These calculated values have been blurred a little, so none is exact.

The approximate r2SCAN (VASP, relaxed) result for the shift of the electron barrier of the As dopant occupying Si site 2 in layer 4 of an amorphous Ti0.50(Si,Ge)0.50 contact to Si0.5Ge0.5 (3 Ge and 1 Si nearest neighbors, sample 2) is about -0.4 eV.
Evaluating the shift of the electron barrier for B for Ge in the film (site 3, with 4 Ti and 3 Si as neighbours) at a contact of amorphous Ti0.50(Si,Ge)0.50 on Si0.5Ge0.5, wide sample 3 with approximate r2SCAN (VASP, relaxed) gives about 0.0 eV.
The approximate HSE06 + SOC functional places the shift of the electron barrier for the Sb dopant occupying Si site 2 in plane 1 of an amorphous Mo0.33Si0.67 contact to Si (2 Mo and 3 Si nearest neighbors, sample 1) at 0.1 eV.
For Al substituting for Ge in plane 1 at the interface of amorphous Ti0.50(Si,Ge)0.50 on Si0.5Ge0.5 (site 4, with 3 Ti, 2 Ge and 1 Si neighbors, sample 9), we find the approximate HSE06 (VASP, unrelaxed, k points: 2) shift of the electron barrier to be about 0.43 eV.
For the Se dopant occupying Si site 2 in plane 1 of an amorphous Ti0.50Si0.50 contact to Si (2 Ti and 3 Si nearest neighbors, sample 13), the shift of the electron barrier expected from approximate r2SCAN (VASP, unrelaxed) is -0.1 eV.
The shift of the electron barrier that approximate r2SCAN (VASP, unrelaxed, k points: 4, spin orbit: False) assigns to the Sb-for-Ge substitution at plane 3, site 1 (4-fold coordinated by Ge) in a-Ti0.50Ge0.50-on-Ge contact sample 2 is about -0.5 eV.
In the case of the Ga-for-Si substitution at plane 4, site 1 (4-fold coordinated by Si) in a-Co0.50Si0.50-on-Si contact sample 2, the shift of the electron barrier from approximate r2SCAN (Ansatz, unrelaxed) is about 0.32 eV.
The approximate HSE06 + SOC prediction for the shift of the electron barrier of the a-Ti0.50Si0.50/Si contact with Si-site S in the film (wide sample #3, site #1, neighbors 2 × Ti, 3 × Si) is about 0.0 eV.
If approximate HSE06 (VASP, unrelaxed, k points: 2) is used for P in a void of the film (site 3, with 2 Ti, 2 Ge and 2 Si as neighbours) at a contact of amorphous Ti0.50(Si,Ge)0.50 on Si0.5Ge0.5, sample 17, the resulting shift of the electron barrier is -0.1 eV.
The approximate HSE06 + SOC functional places the shift of the electron barrier for Sb for Ge in plane 3 (site 2, with 3 Ge and 1 Si as neighbours) at a contact of amorphous Ni0.50(Si,Ge)0.50 on Si0.5Ge0.5, sample 3 at about -0.37 eV.
